Calculated results with some random noise added

Formula & Symmetry & System & Theory & Migration barrier (along [1 0 0]) [eV] \\
\hline
polar orthorhombic HfO$_{2}$ & Pca2$_{1}$, #29 & tin interstitial migration, charge state 0 & approximate HSE & 1.73 \\